Crystal & Functional & Interfacial dipole energy [eV] \\
\hline
orthorhombic SrN$_6$(001) with a hexagonal Pt$_2$Si$_3$(0001) overlayer, fit 4 & ML-r2SCAN+rVV10 & -0.15 \\
tetragonal LaOF(001) with a hexagonal YB$_2$(10$\bar{1}$1) overlayer & ML-r2SCAN+rVV10 & -0.28 \\
tetragonal ZrO$_2$(001) with a tetragonal AlInAs$_2$(001) [zincblende (100)] overlayer & ML-r2SCAN+rVV10 & 0.23 \\
rhombohedral CaPdF$_6$(10$\bar{1}$1) with a wolframite InNbO$_4$(010) overlayer, fit 2 & ML-r2SCAN+rVV10 & -0.37 \\